Machine-learning estimates for possibly hypothetical materials.

When orthorhombic Zr3CaN (Cmcm) is calculated with ML-r²SCAN, the density of states at the Fermi level is 0.67 per eV per atom.
When Ti3PtAu2BN2 (P-3m1) is calculated with ML-r²SCAN, the density of states at the Fermi level is 0.390 per eV per atom.
When hexagonal Zr3In3Al2 (P-62m) is calculated with ML-r²SCAN, the density of states at the Fermi level is 0.466 per eV per atom.
We ran ML-r²SCAN on monoclinic ZrIn3Ga7Co7 (C2/m) and found that its density of states at the Fermi level is 0.457 per eV per atom.
When Mg2Co2Cl3 (P21/m) is calculated with ML-r²SCAN, the density of states at the Fermi level is 0.138 per eV per atom.
When monoclinic FrSrSb4 (Pm) is calculated with ML-r2SCAN+rVV10, the density of states at the Fermi level is 0.153 per eV per atom.
We ran ML-r²SCAN on trigonal Ca2RaCu (P-3m1) and found that its density of states at the Fermi level is 0.79 per eV per atom.
When triclinic SrGa4Ni4Ag11 (P-1) is calculated with ML-r²SCAN, the density of states at the Fermi level is 0.398 per eV per atom.